Throughout this document, values are a machine-learned model's estimates of what the named functional would produce, not calculations or measurements. Some random noise has been added.

Using ML-estimated r2SCAN, we find that the interfacial work of separation (both surfaces relaxed, impurity retained by the one that binds it more strongly) for Cu$_3$Au(111) on tetragonal zirconia-type ZrO$_2$(101) with 0.40 ML of fluorine trapped beneath the film (remark: not checked against measurements) is about 0.96 J/m2.
Q: What is the ML-estimated HSE06 pairing energy (> 0 is attractive) for neutral pair from neutral constituents for the ruthenium-scandium pair (Ru_La–Sc_i) in hexagonal lanthanum sesquioxide (#164)? A: 3.9 eV.
Going by ML-estimated r2SCAN+rVV10, the relaxed separation energy per unit area for Cu(001) in contact with SnO$_2$(110) across an interface containing nitrogen impurities at 4.7e14 cm⁻² (remark: this method failed a lab check: a work of adhesion's change between two substrates) should be about 1.02 J/m2.
Note on the lithium interstitial held at a complex of one vacancy and two Zn on adjoining lattice sites in Ge (germanium) (remark: all defects neutral): incremental interstitial binding energy with ML-estimated HSE06 is 1.5 eV.
As for the Ru(0001)/Zr-terminated CaZrO$_3$(010) boundary decorated with an amount of sulfur equivalent to 1/2 ML (remark: not checked against measurements), the relaxed work of separation (cost per unit area of detaching the film, with the impurity on the more favourable face) with ML-estimated r2SCAN comes out at 0.3 J/m2.
The minimum segregation energy (interface minus semiconductor interior, at the most favourable site) that ML-estimated r2SCAN assigns to one hydrogen atom in an interstitial position at the junction of Hf and Si(110) (remark: an idealized interface) is -1.8 eV.
For the interfacial work of separation for Co(0001) deposited over magnesium impurities at 1.1e15 cm⁻² on Y$_2$O$_3$(110) (remark: not checked against measurements), the ML-estimated r2SCAN value is about 0.9 J/m2.
Property: binding energy for neutral defects (energy released on pairing); system: interstitial F next to interstitial Ru in zinc-blende CdTe (F-43m); ML-estimated HSE06 value: about 1.55 eV.
Property: pairing energy (neutral defects, energy released on pairing); system: Fe substituting for Al paired with the Co interstitial in corundum (alumina); ML-estimated HSE06 value: about 2.76 eV.
In the ML-estimated HSE06 description of P on Si's site next to interstitial Fe in diamond cubic Si (Fd-3m), the binding energy (positive if they attract) (between neutral defects) is 0.7 eV.
The ML-estimated r2SCAN segregation energy (minimum dopant energy over interface sites minus its energy within the semiconductor) for an interstitial oxygen atom at the interface between CaO and Si(001) (remark: an idealized interface; a learned potential made the glass) is about -1.2 eV.
At the ML-estimated r2SCAN level, the segregation energy (negative when the best interface site is more stable than a site inside the semiconductor) for interstitial niobium located at the Si(111)/AgZn boundary (remark: an idealized interface) is about -1.85 eV.
The ML-estimated HSE06 Eb (positive if bound) for neutral pair from neutral constituents for a F atom occupying an O lattice site adjacent to a Ta atom occupying an Y lattice site in cubic Y2O3 is about -1.1 eV.
The short answer is that the ML-estimated HSE06 attachment energy (one extra neutral interstitial joining a neutral cluster, positive if bound) for a single tantalum interstitial held at the dopant-decorated vacancy GeV in diamond cubic Si is 3.1 eV.
In the ML-estimated r2SCAN description of beryllium on a host lattice site at the buried interface of ScSi-covered Si(111) (remark: an idealized interface), the segregation energy (minimum dopant energy over interface sites minus its energy within the semiconductor) is -1.78 eV.
